Predictions of a model fitted to DFT for materials that may not exist (not simulated directly).

Calculations on ordered Be2Zn2.5Cd0.5S5 (I-4) with ML-DFT-r2SCAN yield a shear modulus of 41.8 GPa.
Calculations on a TaCr gate on a-Al2O3 with ML-DFT-r2SCAN (remark: a learned potential made the glass) yield a unrelaxed work of separation of 2.79 J/m².